Approximate values from a learned model for real and hypothetical materials:

At the ML-r2SCAN+rVV10 level, Zn3SiAg2HgTe4Se3 [C2] shows a vibrational free energy (50 K) of 23.0 meV/atom.
At the ML-r2SCAN shifted to the HSE06 gap+SOC level, CeIn2AsBrN2 [P4/nmm] shows an efficiency of an ideal solar cell 0.5 μm thick by direct absorption of 22.1 %.
According to ML-r2SCAN shifted to the HSE06 gap, the bismuth zinc platinum oxide Bi2ZnPtO6 [P2_1/c] has a birefringence at long wavelengths of 0.096.
At the ML-r2SCAN+U level, Ba3U2VO9 [P-3m1] shows a hole mass (in the ab plane) of 5.7 m_e.